# Approximate values from a learned model for possibly hypothetical materials

Task: estimate the ML-r2SCAN+rVV10 result for a-SiMgLaBON (31.5 at.% Si, 3.2 at.% Mg, 3.2 at.% La, 2 at.% B, 32.5 at.% O and 27.7 at.% N) (remark: a learned potential made the glass).
Answer: energy of formation from the elements -2.07 eV atom⁻¹

Task: estimate the ML-r2SCAN+rVV10 result for R3m MoS2(0001) deposited on Fm-3m NaBr(110), fit 2 (remark: this method failed a lab check).
Answer: W_sep 0.22 J/m^2

Task: estimate the ML model of a learned potential result for amorphous As15Ga5Se80.
Answer: volumetric mass density 4.22 g/cm^3

Q: What does ML-RPBE give for the GaGeLa(010) surface (Cc, monoclinic)?
A: The E_ads of OH (RPBE) is -1.32 eV.

Task: estimate the ML-HSE06 result for a-Se-Si-As-S (22 at.% Si, 21 at.% As and 20 at.% S, balance Se) (remark: a learned potential made the glass).
Answer: predicted band gap Eg excluding band-tail states 2.74 eV

Q: What does ML-r2SCAN+rVV10 give for Bi2Te2Se in bilayer form (remark: this method failed a lab check)?
A: The work of separation W_sep is 0.294 J/m^2.

Task: estimate the ML-r2SCAN result for Cr3Pt12V (P4/mmm, tetragonal).
Answer: bare plasma frequency ωpl 4.31 eV

Task: estimate the ML-r2SCAN+rVV10 result for AgNdTe2 (P-42_1m, tetragonal).
Answer: effective mass of holes 0.49 m_0

Q: What does ML-r2SCAN+rVV10 with HSE06 band edges give for a neodymium atom occupying a calcium lattice site in Ca5MgTe6 (C2/m, monoclinic) (remark: further charges may be stable; 4f levels left out)?
A: The (+1/0) level relative to the valence band maximum is 2.22 eV.

Q: What does ML-r2SCAN+rVV10 with HSE06 band edges give for Fm-3m TiN(100) deposited on C2/m AlNbO4(20-1), fit 3 (remark: this method failed a lab check)?
A: The Schottky barrier Φn is 1.09 eV.

Task: estimate the ML-r2SCAN+rVV10 result for amorphous Sc47Ti29Te24 (remark: a learned potential made the glass).
Answer: Young's modulus (Y) 66 GPa

Q: What does ML-r2SCAN give for crystalline RhTa on an amorphous Al2O3 substrate, interfacial oxygen 2 nm⁻² (remark: a learned potential made the glass)?
A: The unrelaxed W_sep is 2.83 J/m^2.

Q: What does ML-r2SCAN give for La5LiZn4 (P4/mmm, tetragonal)?
A: The predicted band gap is 0.00 eV.

Task: estimate the ML-r2SCAN result for MgN2Sn3Ti4 (R-3m, rhombohedral).
Answer: intrinsic resistivity at 300 K 31.9 micro-ohm cm

Q: What does ML-HSE06, on the structure from r2SCAN+U give for LaNiO6SrTa (Pc, monoclinic)?
A: The high-frequency dielectric constant is 4.33.

Q: What does ML-HSE06 give for Ga2GeS4 (P-42m, tetragonal)?
A: The predicted band gap is 1.47 eV.